Neural-network predictions for real and hypothetical materials.

[ML-r²SCAN] trigonal Rh7IrCu2 (P3m1, No. 156): colour CIELAB (L*) = 90
[ML-r²SCAN] orthorhombic HfY5Ga6 (Cmmm, No. 65): states at Fermi level = 0.38 per eV per atom